Surrogate-model predictions

a NbAs$_{2}$(001)/TiAl$_{3}$(112) stack was studied in ML-estimated r2SCAN+rVV10, where its work per unit area to separate the interface into two free surfaces equals 3 J/m^2.

a CoGe$_{2}$(110)/Cu$_{2}$CdSiTe$_{4}$(103) stack was studied in ML-estimated r2SCAN+rVV10 (remark: this method failed a lab check: work of separation), where its work per unit area to separate the interface into two free surfaces equals 1.51 J/m^2.